# Output of a DFT surrogate (not calculations)

Crystal  Space group  Case  Functional  Remark  Result
bcc Cr  -  dilute solid solution of gold  ML-r²SCAN  -  dissolution energy from the elemental solute 1.01 eV
In0.375Ga0.625As0.75P0.25/Al0.75Ga0.25As on InP(001)  -  -  ML-HSE06+SOC  this method failed a lab check  Ec(Al0.75Ga0.25As) - Ec(In0.375Ga0.625As0.75P0.25) 0.56 eV
interface between Pb(111) and MoB2(10−14)  -  -  ML-r2SCAN+rVV10  this method failed a lab check  work of separation W_sep 1.63 J m⁻²
orthorhombic Sn8In3Mg3  Fmmm  -  ML-r²SCAN  -  resistivity ρ at 300 K 32.5 μΩ cm